Estimates, from a fitted model

For each compound: ML-estimated Debye temperature [K]; ML-estimated bulk modulus [GPa]; ML-estimated formation enthalpy [eV/atom]
HfTeO4: 298, 76, -2.47
calcium praseodymium arsenide (Ca3PrAs): 224, 31.1, -0.73
La2YCu2S2O4: 348, 95, -2.68
cubic intermetallic LuZnFe4 (space group #216): 341, 126, -0.15
dysprosium platinum arsenide (DyPt4As12): 278, 137, -0.53
MnV2H6C2S6: 308, 28.9, -0.48
terbium iron boride (Tb3FeB7): 609, 166, -0.62
tetragonal NdSc0.9Sb0.8As0.2 (space group #139): 256, 69, -1.08
Ca2Co2As2CuO2: 299, 87, -1.36
Li2.9Ag0.1SbSe4: 213, 27.8, -0.83
potassium iridium chloride (KIrCl): 192, 41.7, -1.05
intermetallic HfZrTi: 248, 97, -0.04
cubic TiPRh (space group #216): 478, 202, -1.18
BaMnSbH: 220, 35.6, -0.68
hexagonal ZrGeNi (space group #189): 439, 160, -0.84
InGeS3: 225, 38.6, -0.61
Sr6Li3Zn3Sb7: 247, 40.0, -0.89
intermetallic ZrTl3: 169, 69, -0.14
B3W7: 448, 360, -0.22
Te0.96Ru0.04O2: 251, 48.8, -1.11
AuI3: 104, 13.0, -0.06
intermetallic CaGdIn: 219, 42.7, -0.50
BaVSe2.1S0.9: 202, 44.5, -1.44
BrPd: 158, 32.1, -0.36
tungsten silicide (WSi): 491, 257, -0.24
intermetallic Fe2Hf0.74Ti0.26: 393, 176, -0.29
intermetallic Ru0.1Rh0.9: 462, 263, 0.00
Sr3NiSiO6: 439, 107, -2.92
strontium indium germanide (SrInGe3): 229, 54, -0.34
Pr2(Cd2Ge)3: 250, 67, -0.41
intermetallic Ni0.4Mo0.6: 453, 257, -0.07
sodium niobium vanadium sulfide (Na3Nb2VS6): 401, 78, -1.36